Estimates for ideal, clean interfaces

At the surrogate r²SCAN+rVV10 level, P213 CoSi(111) on 6H SiC(0001)B (remark: this method failed a lab check: work of separation) shows a work of separation W_sep of 4.05 J m⁻². At the surrogate r²SCAN+rVV10 level, a Ni3N(0001)/FeCo(110) junction shows a work of separation W_sep of 4.49 J m⁻². At the surrogate r²SCAN+rVV10 level, a LuMg(100)/Ho(10-10) junction shows a work of separation W_sep of 2.32 J m⁻². At the surrogate r²SCAN+rVV10 level, Pm-3m SmRh(111) on P-6m2 WC(10-11) shows a work of separation W_sep of 3.69 J m⁻².